The following values are all machine-learning estimates of the named functional's results, rather than calculations or measurements. Some random noise has been added.

For a single W interstitial bound to a vacancy with two P on neighbouring lattice sites in silicon (remark: all defects neutral), the interstitial trapping energy at the ML-predicted HSE06 level of theory is 2.9 eV.
Applied to a single Cl interstitial trapped by a monovacancy with two Se substituted in its first shell in Ge (Fd-3m), ML-predicted HSE06 gives the sequential binding energy (energy with which the preformed neutral cluster holds one further neutral interstitial) as 2.73 eV.
Our ML-predicted HSE06 estimate of the pairwise binding energy for the nearest-neighbour configuration of W at an interstitial site and O at an interstitial site in SiGe (F-43m) (remark: all defects neutral) is about 0.3 eV.
The ML-predicted HSE06 functional places the cumulative binding energy for a complex of one vacancy and two Si and two Sb on adjoining lattice sites in Ge (remark: all defects neutral) at about 3.04 eV.
